melt-quenched amorphous germanium-antimony-selenium-sulfur (23 at.% Ge, 41 at.% Sb, 33 at.% Se and 3 at.% S) was studied in ML-r²SCAN+rVV10 (remark: a learned potential made the glass), where its density equals 5.3 g/cm³. Within ML-r²SCAN, Al2GaTi2 (space group C2/m) is found to have a shear modulus of 73 GPa. Within an ML model of a dielectric-dependent hybrid + spin-orbit coupling, the interface of SrSnO3 with KSb0.5Ta0.5O3 grown on BaHf0.25Ti0.75O3(001) (remark: this method failed a lab check) is found to have a hole barrier from the first layer into the second of -0.2 eV. Within ML-PBE0, CaSrSiO3CV2 (space group R3c) (remark: without LO-TO splitting) is found to have a highest zone-center phonon of 922 cm⁻¹. Within ML-r²SCAN, amorphous Ge23P15As15Sn47 (remark: a learned potential made the glass) is found to have a static dielectric constant of 28. Within ML-HSE06, the (114) face of SnNi5F12 (space group I41md) (from the bulk band edges) is found to have an ionization energy of 7.3 eV. melt-quenched amorphous Si34.3Ca6O29.8N29.8 was studied in ML-r²SCAN with HSE06's shift (remark: a learned potential made the glass; this method failed a lab check), where its estimated Tauc gap equals 5.1 eV. The (103) face of Al8Fe4Ca (space group I4/mmm) was studied in ML-r²SCAN, where its work function equals 3.8 eV.